{"formula": "Sr8Bi8O19 (strontium bismuth oxide)", "sg": "No. 11", "xc": "ML-r²SCAN+U+rVV10", "estimated E_g [eV]": 1.1}
{"formula": "Al", "sg": "No. 194", "case": "dilute Cr dopant", "xc": "ML-DFT (r2SCAN)", "enthalpy of solution from the pure element [eV]": -0.2}
{"formula": "C4H15NO12Si5 (10-1) surface", "sg": "No. 4", "case": "from the bulk band edges", "xc": "ML-DFT (r2SCAN)", "E_vac − E_VBM [eV]": 7.0}
{"formula": "HgAgN (mercury silver nitride)", "sg": "No. 194", "xc": "ML-r²SCAN+rVV10", "shear modulus G [GPa]": 15}
{"formula": "Pd(Na) alloy at 900 K", "xc": "ML-DFT (r2SCAN)", "grain boundary segregation free energy [eV]": -0.2}
{"formula": "VBi4Si3 (vanadium bismuth silicide)", "sg": "No. 140", "case": "(001) face", "xc": "ML-DFT (r2SCAN)", "work function Φ [eV]": 4.1}
{"formula": "BaMg2Ta2O8 (barium magnesium tantalum oxide)", "sg": "No. 148", "xc": "ML-hybrid DFT (HSE06)", "electronic contribution to the dielectric constant": 3.1}
{"formula": "Ra2YO3F", "sg": "No. 129", "xc": "ML-DFT (r2SCAN)", "average electron effective mass [m_0]": 0.4}
{"formula": "SmBe2ScS5 (samarium beryllium scandium sulfide)", "sg": "No. 20", "xc": "ML-hybrid DFT (HSE06)", "remark": "4f levels left out", "estimated E_g [eV]": 2.3}
{"formula": "PtAl2–Si(001) interface", "xc": "ML-r²SCAN with HSE06 band edges", "remark": "this method failed a lab check", "n-type Schottky barrier [eV]": 0.7}
{"formula": "Cd(NO4)2·4H2O", "sg": "C2/m", "xc": "ML-hybrid DFT (HSE06)", "estimated E_g [eV]": 5.6}
{"formula": "SrAlN (strontium aluminum nitride)", "sg": "No. 12", "xc": "ML-TASK", "estimated E_g [eV]": 0.0}
{"formula": "Sc2Mo4O15", "sg": "P-1", "case": "(010) surface", "xc": "ML-DFT (r2SCAN)", "surface energy γ [J/m2]": 0.4}
{"formula": "Zr2Ir2BiSb (zirconium iridium bismuth antimonide)", "sg": "No. 6", "case": "Zr self-interstitial (Zr_i)", "xc": "ML-r²SCAN with HSE06 band edges", "remark": "further charges may be stable", "(0/+1) charge transition level above the VBM [eV]": 1.1}
{"formula": "Ba5Al2In3Cu3P10Au2", "sg": "No. 1", "xc": "ML-DFT (r2SCAN)", "effective mass of holes [m_0]": 0.6}
{"formula": "junction between In0.375Al0.625As0.375Sb0.625 and AlAsSb (Sb fraction 0.0625), strained to In0.375Ga0.625As (001)", "xc": "ML-HSE06 + spin-orbit coupling", "remark": "this method failed a lab check", "ΔE_c (AlAs0.9375Sb0.0625 relative to In0.375Al0.625As0.375Sb0.625) [eV]": -0.3}
{"formula": "V3Sn(100) (Pm-3n)/FeB(001) (Pnma) stack", "xc": "ML-r²SCAN+rVV10", "remark": "this method failed a lab check", "interface separation energy [J/m2]": 4.4}
{"formula": "LuSbO4", "sg": "No. 63", "case": "Zr substituting for Lu (Zr_Lu)", "xc": "ML-hybrid DFT (HSE06)", "remark": "further charges may be stable", "(0/+1) charge transition level above the VBM [eV]": 3.7}
{"formula": "La6Mg55Si16B (021) surface", "sg": "No. 65", "xc": "ML-DFT (r2SCAN)", "work function Φ [eV]": 3.5}
{"formula": "amorphous Ca40Ta31Zr29 oxide", "xc": "ML-r²SCAN+rVV10", "remark": "a learned potential made the glass", "elastic modulus (E) [GPa]": 95}
{"formula": "a-SiO2/(Sn,B)O_x/a-HfO2 (Sn:B = 75:25 in the interlayer)", "xc": "ML-DFT (r2SCAN)", "remark": "a learned potential made the glass; this method failed a lab check; the HfO2 is largely crystalline", "V_th shift [V]": -0.04}
{"formula": "Mg4AuZn3 intermetallic", "sg": "No. 123", "case": "(001) face", "xc": "ML-DFT (r2SCAN)", "work function Φ [eV]": 4.1}
{"formula": "Ag(001) on SiC(110) (zinc blende structure)", "xc": "ML-r²SCAN+rVV10 with HSE06 band edges", "n-type Schottky barrier [eV]": 0.6}
{"formula": "Tl6SeS2", "sg": "No. 157", "xc": "ML-r²SCAN+rVV10", "average electron effective mass [m_0]": 0.5}